Properties predicted by machine learning for known or invented materials (not simulated directly)

Formula & Space group & Functional & Solar absorptance αs (opaque) [%] \\
\hline
tetragonal YPd6Zn & P4/mmm, tetragonal & ML-r2SCAN & 41.9 \\
BaLaAu & P4/nmm & ML-r2SCAN & 43.6 \\
monoclinic Sr3Cr4Zn7 & C2/m, monoclinic & ML-r2SCAN & 39.8 \\
rhombohedral V3Ru4Cu & R-3m, rhombohedral & ML-r2SCAN & 34.3 \\
tetragonal Hf2Ti9Ag & P4/mmm, tetragonal & ML-r2SCAN & 38.3 \\
Ta6Cr8P7Pd3 & P4/mmm & ML-r2SCAN & 41.9 \\
orthorhombic ZrTiFe9Si5 & Pmm2, orthorhombic & ML-r2SCAN & 43.3 \\
cubic Nb2Ru6B & Fm-3m, cubic & ML-r2SCAN & 37.3 \\
La3Sc2Ga2Si2 & P63mc & ML-r2SCAN & 47.8 \\
monoclinic CuCoTiSe4 & C2/m, monoclinic & ML-r2SCAN & 56.9 \\
monoclinic ZrP2Te & Pm, monoclinic & ML-r2SCAN+rVV10 & 56.1 \\
tetragonal LaAgZnAl2 & I-4m2, tetragonal & ML-r2SCAN & 41.1 \\